1. Sc2MoO6 (P-62c): ML-DFT-r2SCAN predicted E_gap 2.26 eV
2. CuNi₂Se₄ (Fd3̄m): ML-DFT-r2SCAN predicted E_gap 0.00 eV
3. Y₆Al₄SiTe₇Br₈ (P31m): ML-r2SCAN+rVV10 predicted E_gap 0.68 eV
4. Ca₅AsAg₄ (P4/mmm): ML-DFT-r2SCAN predicted E_gap 0.00 eV